Estimated by a model fitted to DFT

At the ML-HSE06 level, Ti substituting for Ga beside substitutional Hf on the Ga sublattice in wurtzite GaN (P63mc) shows a E_B (neutral) of 0.18 eV. According to ML-estimated HSE06, O replacing a Hf atom beside Mg substituting for Hf in monoclinic HfO2 (P21/c) has a binding energy evaluated at mid-gap of 0.64 eV. According to estimated HSE06, the C_O-Cu_i pair in θ-Al2O3 has a stabilization energy of the pair in C_O(0) + Cu_i(+2) → C_O–Cu_i(+2) of 1.02 eV. At the ML-HSE06 level, a complex of Pd occupying one Si site and the Cl_i defect at nearest-neighbour separation in silicon shows a neutral-state association energy of 1.47 eV. According to ML-HSE06, interstitial Li adjacent to a single Te atom replacing O in alpha-quartz SiO2 (remark: shallow levels aren't counted) has a ε(+2/+1) referenced to the valence band edge of 0.88 eV. At the ML-estimated HSE06 level, a complex of nickel substituting for carbon and a missing silicon atom in 4H-SiC (P63mc) (remark: shallow levels aren't counted) shows a transition level above valence band (+1/0) of 0.9 eV. At the ML-HSE06 level, the C_Hf-La_Hf complex in HfZrO4 (Pc) (an ordered alloy) (remark: shallow levels aren't counted) shows a transition level above valence band (0/-1) of 1.18 eV. At the estimated HSE06 level, Mo on Ga's site next to interstitial vanadium (V, which isn't a vacancy) in β-Ga2O3 (C2/m) shows an association energy (E_F at the CBM, energy cost of separating the pair) of 0.7 eV. According to ML-predicted HSE06, the first-neighbour pair formed by Hf at a site normally held by Al and the W_Al substitutional defect in 2H-AlN (remark: shallow levels aren't counted) has a ε(+2/+1) referenced to the valence band edge of 3.24 eV. At the ML-predicted HSE06 level, a vacancy of Ge next to interstitial C in zinc-blende SiGe (F-43m) (an ordered alloy) shows an equilibrium binding energy at the valence band's top of 3.06 eV. At the surrogate HSE06 level, interstitial K next to interstitial Li in bulk 2H-WSe2 shows a complex binding energy for total charge +2 of -0.33 eV.